These calculated values have been blurred a little, so none is exact

## wurtzite AlN, nearest-neighbor pair of titanium substituting for aluminum and a lithium atom occupying an aluminum site
approximate HSE06 results
binding energy (positive if they attract) (Li_Al(-1) + Ti_Al(+1) → Li_Al–Ti_Al(0)): 0.96 eV

## α-quartz SiO2, interstitial H immediately neighbouring a single O interstitial
approximate HSE06 results
binding energy of the 0 complex: 2.23 eV